Estimated by a model fitted to DFT

Within surrogate r2SCAN, rhenium hopping via vacancies in Si [Fd-3m] (diamond-cubic, on Si's site, paired with a vacancy of Si, charge -1) is found to have an activation energy for migration of 2.16 eV.
Within ML-predicted HSE06, a nearest-neighbor pair of Na on the Zn site and Mn in place of one Zn atom in zinc-blende ZnSe [F-43m] is found to have a binding energy of the complex formed via Mn_Zn(+1) + Na_Zn(-1) → Mn_Zn–Na_Zn(0) of 0.52 eV.
Within ML-estimated HSE06, a complex of one Ba atom in place of a host Hf atom and Mn on the Hf sublattice at nearest-neighbour separation in monoclinic HfO2 is found to have a pair binding energy (Ba_Hf(0) + Mn_Hf(+1) → Ba_Hf–Mn_Hf(+1)) of 1 eV.
Within ML-estimated HSE06, interstitial C next to interstitial H in baddeleyite (ZrO2) (remark: shallow levels aren't counted) is found to have a +5/+3 level below the conduction band minimum of 2.69 eV.
The Cu_Al-P_O pair in alpha-Al2O3 [R-3c] was studied in estimated HSE06 (remark: shallow levels aren't counted), where its transition level for -1/-2 relative to the VBM equals 4.29 eV.
Within surrogate HSE06, an extra Na atom between lattice sites in the first coordination shell of a single F interstitial in wurtzite GaN (remark: shallow levels aren't counted) is found to have a transition level below conduction band (+2/+1) of 2.91 eV.
A complex of a Be atom occupying a Si site and substitutional Sn on the Si sublattice in 3C-SiC was studied in surrogate HSE06, where its binding energy (positive if they attract) (between neutral defects) equals 0.17 eV.
The V_Al-C_i pair in w-AlN was studied in estimated HSE06, where its binding energy for v_Al(-1) + C_i(+1) → v_Al–C_i(0) equals 5.65 eV.
Within ML-HSE06, a nearest-neighbor pair of a Si_In substitution and Li in place of one Zn atom in InGaZnO4 [P2/m] (an ordered alloy) is found to have a binding energy (positive if they attract) (Li_Zn(-1) + Si_In(+1) → Li_Zn–Si_In(0)) of 0.46 eV.
Substitutional Al on the Hf site and a single O vacancy side by side in Hf0.5Zr0.5O2 in hafnia's polar orthorhombic form, with Hf and Zr in alternate (001) planes was studied in ML-HSE06, where its association energy for Al_Hf(-1) + v_O(+2) → Al_Hf–v_O(+1) equals 1.21 eV.
F on O's site next to interstitial K in β-Ga2O3 was studied in ML-predicted HSE06, where its binding energy at E_F = the host's own trapped hole's level equals -0.36 eV.
Within ML-HSE06, Ti on Si's site next to interstitial Na in HfSiO4 [I41/amd] is found to have a binding energy of the +2 complex of 0.04 eV.
Within ML-predicted HSE06, a single Be atom replacing In in the first coordination shell of Re substituting for In in cubic In2O3 (remark: shallow levels aren't counted) is found to have a transition level above valence band (+3/+2) of 1.72 eV.
Within ML-predicted r2SCAN, interstitially diffusing Be in the +2 charge state in BN [F-43m] (zinc-blende) is found to have a migration barrier of 1.69 eV.
Al on Zn's site next to interstitial Cr in wurtzite ZnO was studied in ML-estimated HSE06 (remark: shallow levels aren't counted), where its transition level above valence band (+2/+1) equals 1.79 eV.
Within ML-estimated HSE06, tungsten in place of one germanium atom beside sulfur substituting for germanium in diamond-cubic Ge [Fd-3m] is found to have a charge-neutral pair binding energy of 1.36 eV.
Within ML-estimated HSE06, a complex of silicon at a germanium site and the germanium vacancy in zinc-blende SiGe (an ordered alloy) (remark: shallow levels aren't counted) is found to have a position of the -1/-2 level above the VBM of 0.76 eV.
I hopping via vacancies in GeO2 [P3121] (α-quartz, on O's site, paired with a vacancy of O, charge +1) was studied in ML-estimated r2SCAN, where its kinetic barrier to long-range diffusion equals 3.49 eV.